{"formula": "I6Ru3S7Tl2", "sg": "P31m", "xc": "ML-r2SCAN+rVV10", "shear modulus μ [GPa]": 11.3}
{"formula": "CaPtF6(01-12) [R-3]/BaSnO3(100) [Pm-3m] heterostructure", "xc": "ML-r2SCAN+rVV10 with HSE06 band edges", "barrier height for holes going from CaPtF6 to BaSnO3 [eV]": -1.25}
{"formula": "TiAl(101) deposited on KMgF3(110)", "xc": "ML-r2SCAN+rVV10", "remark": "this method failed a lab check", "work of interfacial separation per unit area [J/m²]": 0.80}
{"formula": "1L-PtTe2 in contact with NiSi2(111)", "xc": "ML-r2SCAN+rVV10", "work of adhesion W_adh for rigid separation [J/m²]": 0.76}
{"formula": "Ga2InPSe3", "sg": "P-1", "case": "(010) surface", "xc": "ML-r2SCAN+rVV10", "surface energy [J/m²]": 0.54}
{"formula": "MgV2O6", "sg": "Pbcn", "case": "Ti on V's site", "xc": "ML-r2SCAN with HSE06 band edges", "remark": "further charges may be stable", "ε(0/1−) − Ev [eV]": 1.15}
{"formula": "Ag3Ir in contact with a-Al2O3, with 7 O/nm² at the interface", "xc": "ML-r²SCAN", "remark": "a learned potential made the glass", "work of adhesion Wad for rigid separation [J/m²]": 2.29}
{"formula": "Au3W in contact with a-SiO2", "xc": "ML-r²SCAN", "remark": "a learned potential made the glass; this method failed a lab check", "eWF [eV]": 4.57}